Machine-learning estimates, not calculations

According to ML-predicted DFT-HSE06, a $\mathrm{Sc_{Mg}}$-$\mathrm{Ni_{Mg}}$ pair in MgO (Fm$\bar{3}$m, no. 225) (remark: shallow levels aren't counted) has a transition level below conduction band (+1/0) of 1.81 eV.

At the surrogate DFT-HSE06 level, a $\mathrm{Cu_{i}}$-$\mathrm{Ag_{Si}}$ pair in alpha-quartz SiO$_{2}$ (P3$_{2}$21, no. 154) (remark: shallow levels aren't counted) shows a transition level below conduction band (0/-1) of 5.14 eV.

According to ML-estimated DFT-HSE06, a $\mathrm{F_{i}}$-$\mathrm{Zn_{Si}}$ pair in 4H-SiC (P6$_{3}$mc, no. 186) (remark: shallow levels aren't counted) has a transition level below conduction band (0/-1) of 2.39 eV.

According to ML-estimated DFT-HSE06, a $\mathrm{F_{i}}$-$\mathrm{C_{i}}$ pair in BN (F$\bar{4}$3m, no. 216) (remark: shallow levels aren't counted) has a transition level below conduction band (0/-1) of 2.52 eV.

At the surrogate DFT-HSE06 level, a $\mathrm{Sr_{Si}}$-$\mathrm{Na_{Si}}$ pair in β-Si$_{3}$N$_{4}$ (P6$_{3}$/m, no. 176) (remark: shallow levels aren't counted) shows a transition level below conduction band (-1/-2) of 3.28 eV.

According to estimated DFT-HSE06, a $\mathrm{Ga_{Te}}$-$\mathrm{Br_{Te}}$ pair in sphalerite-type CdTe (remark: shallow levels aren't counted) has a transition level below conduction band (+1/0) of 1.25 eV.

According to ML-predicted DFT-HSE06, Nb on Si's site next to Nb on Si's site in ZrSiO4 (I41/amd) (remark: shallow levels aren't counted) has a transition level below conduction band (+2/+1) of 2.33 eV.

According to ML-DFT-HSE06, Ge on Si's site next to W on Si's site in diamond cubic Si (Fd-3m) (remark: shallow levels aren't counted) has a transition level below conduction band (+2/+1) of 0.5 eV.

At the ML-predicted DFT-HSE06 level, Ta on Zr's site next to Ta on Zr's site in monoclinic ZrO2 (P21/c) (remark: shallow levels aren't counted) shows a transition level below conduction band (0/-1) of 0.02 eV.

At the estimated DFT-HSE06 level, Se on O's site next to Zn on Al's site in α-Al2O3 (R-3c) (remark: shallow levels aren't counted) shows a transition level below conduction band (+2/+1) of 6.95 eV.

At the ML-DFT-HSE06 level, a $\mathrm{Mn_{Ga}}$-$\mathrm{K_{Ga}}$ pair in 3C-GaP (remark: shallow levels aren't counted) shows a transition level below conduction band (-1/-2) of 1.34 eV.

According to ML-predicted DFT-HSE06, a $\mathrm{Y_{Ti}}$-$\mathrm{As_{Ti}}$ pair in rutile TiO$_{2}$ (remark: shallow levels aren't counted) has a transition level below conduction band (0/-2) of 0.55 eV.

At the ML-DFT-HSE06 level, a $\mathrm{Lu_{B}}$-$\mathrm{C_{As}}$ pair in cubic BAs (F$\bar{4}$3m, no. 216) (remark: shallow levels aren't counted) shows a transition level below conduction band (0/-1) of 1.61 eV.

At the estimated DFT-HSE06 level, Be on In's site next to Li on In's site in zinc-blende InP (F-43m) (remark: shallow levels aren't counted) shows a transition level below conduction band (-1/-2) of 0.83 eV.

At the ML-estimated DFT-HSE06 level, a $\mathrm{P_{N}}$-$\mathrm{Cl_{N}}$ pair in wurtzite GaN (P6$_{3}$mc, no. 186) (remark: shallow levels aren't counted) shows a transition level below conduction band (+2/0) of 0.21 eV.

At the estimated DFT-HSE06 level, a $\mathrm{Y_{In}}$-$\mathrm{As_{O}}$ pair in bixbyite In$_{2}$O$_{3}$ (Ia$\bar{3}$, no. 206) (remark: shallow levels aren't counted) shows a transition level below conduction band (+3/+1) of 0.93 eV.

According to ML-estimated DFT-HSE06, a $\mathrm{Zr_{O}}$-$\mathrm{Ta_{Hf}}$ pair in ZrHfO$_{4}$ (Pc, no. 7) (ordered mixed crystal) (remark: shallow levels aren't counted) has a transition level below conduction band (-1/-2) of 0.72 eV.

At the surrogate DFT-HSE06 level, a $\mathrm{Ta_{Si}}$-$\mathrm{C_{N}}$ pair in Si$_{2}$N$_{2}$O (Cmc2$_{1}$, no. 36) (remark: shallow levels aren't counted) shows a transition level below conduction band (0/-1) of 1.12 eV.

At the ML-estimated DFT-HSE06 level, a $\mathrm{Bi_{Ge}}$-$\mathrm{Ag_{Ge}}$ pair in Ge-I (remark: shallow levels aren't counted) shows a transition level below conduction band (0/-1) of 0.46 eV.

According to ML-DFT-HSE06, a $\mathrm{Se_{O}}$-$\mathrm{In_{Hf}}$ pair in o-HfO$_{2}$ (Pca2$_{1}$, no. 29) (remark: shallow levels aren't counted) has a transition level below conduction band (+7/+5) of 5.55 eV.

According to ML-predicted DFT-HSE06, a $\mathrm{Zn_{Sn}}$-$\mathrm{P_{O}}$ pair in rutile SnO$_{2}$ (remark: shallow levels aren't counted) has a transition level below conduction band (-1/-2) of 0.01 eV.

According to ML-predicted DFT-HSE06, a $\mathrm{Si_{Al}}$-$\mathrm{Na_{Al}}$ pair in wurtzite AlN (remark: shallow levels aren't counted) has a transition level below conduction band (+2/+1) of 5.58 eV.

According to ML-estimated DFT-HSE06, C on As's site next to Nb on Ga's site in zinc-blende GaAs (F-43m) (remark: shallow levels aren't counted) has a transition level below conduction band (0/-1) of 0.33 eV.

At the surrogate DFT-HSE06 level, a $\mathrm{Ni_{i}}$-$\mathrm{Hf_{Zn}}$ pair in zinc-blende ZnSe (remark: shallow levels aren't counted) shows a transition level below conduction band (+2/+1) of 0.52 eV.